ML estimates for possibly hypothetical materials (not first-principles results)

With ML-r2SCAN+rVV10, we obtain for Li(110) on top of corundum-type Ga2O3(11−20) (remark: this method failed a lab check) a work of separation of 2.37 J/m².
With ML-r2SCAN+rVV10, we obtain for Ni(111) on top of TeO2(100) (remark: this method failed a lab check) a work of separation of 1.02 J/m².
With ML-r2SCAN+rVV10, we obtain for NiAl(110) on top of MoO2(010) (remark: this method failed a lab check) a work of separation of 1.53 J/m².
With ML-r2SCAN+rVV10, we obtain for Al(111) on MoO2(100) (tugarinovite structure) (remark: this method failed a lab check) a work of separation of 1.79 J/m².
With ML-r2SCAN+rVV10, we obtain for Ni(111) on top of RuB2(110) (remark: this method failed a lab check) a work of separation of 4.37 J/m².
With ML-r2SCAN+rVV10, we obtain for Ta(110) on top of CaTiO3(001) (remark: this method failed a lab check) a work of separation of 2.32 J/m².
Calculations on Mg(0001) on top of WO2(100) with ML-r2SCAN+rVV10 (remark: this method failed a lab check) yield a work of separation of 1.68 J/m².
Calculations on Sr(111) on top of MoB(112) with ML-r2SCAN+rVV10 (remark: this method failed a lab check) yield a work of separation of 2.12 J/m².
Calculations on Pd(111) on top of brookite-type TiO2(001) with ML-r2SCAN+rVV10 (remark: this method failed a lab check) yield a work of separation of 1.24 J/m².
With ML-r2SCAN+rVV10, we obtain for Mo(110) on top of corundum-type In2O3(11−20) (remark: this method failed a lab check) a work of separation of 3.19 J/m².
With ML-r2SCAN+rVV10, we obtain for Ni(111) on Nb2C(01−11) (anti-CdI2 structure) (remark: this method failed a lab check) a work of separation of 4.18 J/m².
With ML-r2SCAN+rVV10, we obtain for Ir(111) on top of TaSi2(11−21) (remark: this method failed a lab check) a work of separation of 4.99 J/m².
With ML-r2SCAN+rVV10, we obtain for Ir(111) on top of Na2O(111) (remark: this method failed a lab check) a work of separation of 0.74 J/m².
With ML-r2SCAN+rVV10, we obtain for Ni(111) on top of RuB2(210) (remark: this method failed a lab check) a work of separation of 3.92 J/m².
Calculations on Bi(0001) on top of VN(001) with ML-r2SCAN+rVV10 (remark: this method failed a lab check) yield a work of separation of 0.62 J/m².
Calculations on Ba(110) on top of Zr-terminated Zr2SnC(0001) with ML-r2SCAN+rVV10 (remark: this method failed a lab check) yield a work of separation of 1.77 J/m².
Calculations on K(110) on top of V-terminated VB2(0001) with ML-r2SCAN+rVV10 (remark: this method failed a lab check) yield a work of separation of 1.17 J/m².
Calculations on Fe(110) on top of Ti-terminated Ti2AlN(0001) with ML-r2SCAN+rVV10 (remark: this method failed a lab check) yield a work of separation of 5.16 J/m².
Calculations on Mo(110) on MoO2(−101) (tugarinovite structure) with ML-r2SCAN+rVV10 (remark: this method failed a lab check) yield a work of separation of 3.09 J/m².
Calculations on Re(0001) on top of TeO2(101) with ML-r2SCAN+rVV10 (remark: this method failed a lab check) yield a work of separation of 1.72 J/m².
With ML-r2SCAN+rVV10, we obtain for TiN(001) on top of Ga-terminated Ti2GaC(0001) (remark: this method failed a lab check) a work of separation of 1.57 J/m².
With ML-r2SCAN+rVV10, we obtain for Pd(001) on top of C54-type TiSi2(001) (remark: this method failed a lab check) a work of separation of 4.78 J/m².
With ML-r2SCAN+rVV10, we obtain for AgMg(110) on top of CuAlO2(01−12) (remark: this method failed a lab check) a work of separation of 1.10 J/m².
With ML-r2SCAN+rVV10, we obtain for CoAl(110) on B2O3(01−11) (trigonal boria structure) (remark: this method failed a lab check) a work of separation of 0.34 J/m².